Machine-learning estimates (not first-principles results):

When CaLaAu2 (I4/mmm, no. 139) is calculated with ML-r²SCAN, the density of states at the Fermi level is 0.704 per eV per atom.

When ZnSb12Ir2Pt (P2) is calculated with ML-r²SCAN, the density of states at the Fermi level is 0.149 per eV per atom.